Estimated by a model fitted to DFT

| Crystal | Symmetry | System | Theory | Remark | Result |
|---|---|---|---|---|---|
| monoclinic hafnium dioxide | #14 | Be(Hf)-Ca(Hf) | estimated HSE06 | - | binding energy (positive if they attract) (Be_Hf(-2) + Ca_Hf(-2) → Be_Hf–Ca_Hf(-4)) -0.43 eV |
| 4H-carborundum | - | S(C)-Coᵢ | ML-predicted HSE06 | shallow levels aren't counted | transition level above valence band (+1/0) 2.84 eV |
| wurtzite gallium mononitride | - | Beᵢ-Clᵢ | surrogate HSE06 | - | binding energy (positive if they attract) (Be_i(+2) + Cl_i(+1) → Be_i–Cl_i(+3)) -0.51 eV |
| α-aluminium oxide | #167 | Cᵢ-Cuᵢ | surrogate HSE06 | shallow levels aren't counted | transition level above valence band (-1/-3) 7.83 eV |
| diamond cubic elemental silicon | #227 | Pd(Si)-Coᵢ | surrogate HSE06 | - | binding energy (positive if they attract) (between neutral defects) 1.2 eV |
| beta-Ga2O3 | C2/m | Ag on Ga's site next to C on O's site | ML-predicted HSE06 | shallow levels aren't counted | transition level above valence band (+2/0) 3.05 eV |